Estimated by a model fitted to DFT

{"formula": "2H-WSe₂", "sg": "P6₃/mmc, hexagonal", "case": "Ge_{W}–V_{Se} complex", "xc": "ML-estimated DFT-HSE06", "binding energy (positive if they attract) (Fermi level at the conduction band's bottom) [eV]": 0.13}
{"formula": "InGaZnO₄", "sg": "P2/m, monoclinic", "case": "Sn substitutional on In paired with an interstitial vanadium atom, atomically ordered alloy", "xc": "surrogate DFT-HSE06", "binding energy (positive if they attract) (Sn_In(+1) + vanadium_i(+2) → Sn_In–vanadium_i(+3)) [eV]": -0.73}
{"formula": "fcc Au", "sg": "Fm3̄m, cubic", "case": "vacancy-assisted diffusion of substitutional Mo on Au sites", "xc": "ML-DFT-r2SCAN", "migration barrier [eV]": 1.12}
{"formula": "zincblende CdTe", "sg": "F4̄3m, cubic", "case": "Mo_{Cd}–O_{Te} complex", "xc": "ML-DFT-HSE06", "remark": "shallow levels aren't counted", "transition level above valence band (+1/0) [eV]": 0.73}
{"formula": "cubic GaAs", "case": "F_{As}–In_{Ga} complex", "xc": "surrogate DFT-HSE06", "binding energy (positive if they attract) (between neutral defects) [eV]": 0.62}
{"formula": "beta-Ga₂O₃", "case": "Mn_{Ga}–Sn_{Ga} complex", "xc": "ML-predicted DFT-HSE06", "remark": "shallow levels aren't counted", "transition level above valence band (+2/+1) [eV]": 1.35}
{"formula": "zincblende BN", "case": "C_{N}–In_{B} complex", "xc": "ML-estimated DFT-HSE06", "remark": "shallow levels aren't counted", "transition level above valence band (+2/+1) [eV]": 0.2}
{"formula": "C", "sg": "Fd-3m", "case": "W migration by the vacancy mechanism, diamond-cubic, on C's site, paired with a vacancy of C, charge 0", "xc": "surrogate DFT-r2SCAN", "migration barrier [eV]": 8.84}
{"formula": "diamond cubic Si", "sg": "Fd3̄m, cubic", "case": "Al_{Si}–Au_{Si} complex", "xc": "ML-estimated DFT-HSE06", "binding energy (positive if they attract) (Al_Si(-1) + Au_Si(+1) → Al_Si–Au_Si(0)) [eV]": 1.14}
{"formula": "wurtzite AlN", "case": "interstitial Mn atom paired with an interstitial vanadium atom", "xc": "ML-predicted DFT-HSE06", "remark": "shallow levels aren't counted", "transition level below conduction band (0/-1) [eV]": 0.35}
{"formula": "α-quartz SiO₂", "sg": "P3₂21, trigonal", "case": "Nb_{Si}–Sn_{Si} complex", "xc": "ML-DFT-HSE06", "remark": "shallow levels aren't counted", "transition level above valence band (0/-1) [eV]": 5.4}
{"formula": "monoclinic ZrO2", "sg": "P21/c", "case": "As on O's site next to Ti on Zr's site", "xc": "estimated DFT-HSE06", "remark": "shallow levels aren't counted", "transition level above valence band (+3/+1) [eV]": 2.39}
{"formula": "monoclinic HfO₂", "sg": "P2₁/c, monoclinic", "case": "Hf_{O}–V_{O} complex", "xc": "ML-predicted DFT-HSE06", "binding energy (positive if they attract) (Fermi level at the conduction band's bottom) [eV]": 1.44}
{"formula": "wurtzite BeO", "sg": "P6₃mc, hexagonal", "case": "Sb diffusing interstitially, q=+3", "xc": "ML-estimated DFT-r2SCAN", "migration barrier [eV]": 2.45}
{"formula": "zincblende ZnSe", "sg": "F4̄3m, cubic", "case": "Fe diffusing interstitially, q=0", "xc": "estimated DFT-HSE06", "migration barrier [eV]": 0.53}
{"formula": "bixbyite In₂O₃", "sg": "Ia3̄, cubic", "case": "Al_{In}–S_{O} complex", "xc": "ML-DFT-HSE06", "binding energy (positive if they attract) (between neutral defects) [eV]": 0.32}